The following values are all machine-learning estimates of the named functional's results, rather than calculations or measurements. Some random noise has been added.

For the phosphorus–molybdenum complex (P_Ga–Mo_Ga) in monoclinic Ga2O3, we find the estimated HSE binding energy (positive if they attract) (between neutral defects) to be about -0.7 eV.
According to estimated HSE, the binding energy of the added interstitial for the Zn_i defect added to a complex of one vacancy and four Ge on adjoining lattice sites in diamond cubic Si (Fd-3m) (remark: all defects neutral) equals 5.05 eV.
The estimated r²SCAN number for the segregation energy (dopant energy at the best interface site minus that inside the semiconductor) of the BaSi/Si(100) interface with an extra copper atom between lattice sites (remark: an idealized interface) is about -1.7 eV.
Method: estimated HSE; property: binding energy (positive if they attract) (between neutral defects); structure: a vacancy of O next to interstitial Mn in ZrSiO4 (I41/amd); value: about 2.9 eV.
